Predictions of a model fitted to DFT for known or invented materials (not simulated directly).

Fr3NaTl3AsF12 in P2/m, No. 10 by ML-HSE06 => electronic permittivity 2.59
carbon (C) in P6_3/mmc, No. 194, dilute N_C by ML-r2SCAN+rVV10 => heat of solution from its element 1.02 eV